Throughout this document, values are a machine-learned model's estimates of what the named functional would produce, not calculations or measurements. Some random noise has been added.

The estimated HSE06 result for the defect binding energy (pair and separate parts all uncharged, positive means bound) of one Te atom in place of a host O atom in the first coordination shell of the Bi_O substitutional defect in Ga2O3 (C2/m) is -0.3 eV.
For a system consisting of one Fe atom in place of a host Te atom directly beside Ba on the Te sublattice in monolayer MoTe2 (remark: all defects neutral), the estimated HSE06 pair binding energy is 0.9 eV.
We consider CuPd(110) on rutile-type RuO2(100) with 0.44 ML of H trapped beneath the film (remark: this method has passed no lab check, and failed one on pairs that react), for which the estimated r2SCAN+rVV10 work of separation (relaxed separated slabs minus the joined interface, per unit area, with the impurity on its preferred side) is 1.5 J/m².
The value we adopt for the estimated HSE06 binding energy (separated minus paired, all defects neutral) of a single Mg atom replacing Sc directly beside Mg occupying one Sc site in Sc2O3 (Ia-3) is 0.09 eV.
For Mg on the Ge sublattice adjacent to Sb substituting for Ge in SiGe, the pair stabilization energy (energy saved by combining two neutral defects into a neutral complex) at the estimated HSE06 level of theory is 1.7 eV.
With estimated r2SCAN, the relaxed separation work (lower of the values for leaving the impurity on the film or on the substrate) for TiN(001) on molybdenum disilicide-type WSi2(001) with 9.7e14 O atoms per square centimetre trapped beneath the film (remark: not checked against measurements) is 1.25 J/m2.
In this work, the segregation energy per dopant atom for substitutional As at the plane of contact between In and Si(110) (remark: an idealized interface) at the estimated r2SCAN level is about -1.03 eV.
Based on estimated HSE06, the complex binding energy (sum of the two neutral formation energies minus that of the neutral pair) for a pair of adjacent defects in wurtzite AlN comprising the B_Al substitutional defect and Sn occupying one Al site is estimated at 1.4 eV.
With estimated HSE06, the neutral-pair binding energy for the nearest-neighbour pair of a single Cl atom replacing O and an extra O atom between lattice sites in orthorhombic Si2N2O is 4.8 eV.
